Estimated by a model fitted to DFT

ML-estimated HSE06 run on anatase TiO2, interstitial Mn atom in the first coordination shell of Nb on the Ti sublattice (remark: shallow levels aren't counted) finished: +8/+6 level relative to the VBM = 1.06 eV
surrogate HSE06 run on zinc-blende ZnSe (F-43m), Be_Zn substitution paired with C replacing a Se atom (remark: shallow levels aren't counted) finished: 0/-1 charge-state transition energy above the VBM = 0.65 eV